Estimated by a model fitted to DFT

When the V₂GaC(101̄0)/ZrSiO₄(100) interface is calculated with ML-r²SCAN+rVV10 (remark: this method failed a lab check: work of separation), the W_sep is 0.68 J/m2. When the LaYO₃(110)/rhombohedral InSe(0001) interface is calculated with ML-r²SCAN+rVV10, the W_sep is 0.28 J/m2. We ran ML-r²SCAN+rVV10 on the CaO₂(001)/CaAgAs(101̄0) interface and found that its W_sep is 1.57 J/m2. We ran ML-r²SCAN+rVV10 on P-6m2 MoP(10-11) on Pm-3m TiRu(110) and found that its W_sep is 4.38 J/m2. When the PdHg(111)/Co₂FeAl(100) interface is calculated with ML-r²SCAN+rVV10, the W_sep is 3.25 J/m2. When the MgB₇(001)/Ba₃Nb₂O₈(0001) interface is calculated with ML-r²SCAN+rVV10, the W_sep is 1.09 J/m2. When P4/mbm Nb3Si2(110) on P21/m Pt6Si5(001) is calculated with ML-r²SCAN+rVV10, the W_sep is 4.03 J/m2. When the Cr₃Si(100)/Y₃Ge₅(001) interface is calculated with ML-r²SCAN+rVV10, the W_sep is 2.82 J/m2. We ran ML-r²SCAN+rVV10 on the BeO(0001)A/CdTe(111)B interface and found that its W_sep is 0.66 J/m2. We ran ML-r²SCAN+rVV10 on the PdGa(110)/YMg(110) interface and found that its W_sep is 2.91 J/m2. We ran ML-r²SCAN+rVV10 on P-4m2 AlInAs2(112) [zincblende (110)] on Ibam SiS2(010) and found that its W_sep is 0.2 J/m2. We ran ML-r²SCAN+rVV10 on the TbHg(100)/hexagonal Co(0001) interface and found that its W_sep is 3.51 J/m2. We ran ML-r²SCAN+rVV10 on AgMg(110)/lithium niobate-structured LiNbO₃(112̄0) (remark: this method failed a lab check: a work of adhesion's change between two substrates) and found that its W_sep is 1.2 J/m2. When the Mo₂B(001)/HfMo₂(100) interface is calculated with ML-r²SCAN+rVV10, the W_sep is 5.66 J/m2. When Sc(0001)/Ga₂O₃(112̄0) (corundum type) is calculated with ML-r²SCAN+rVV10 (remark: this method failed a lab check: a work of adhesion's change between two substrates), the W_sep is 3.92 J/m2. When the Ag(110)/CoGa(110) interface is calculated with ML-r²SCAN+rVV10, the W_sep is 2.54 J/m2.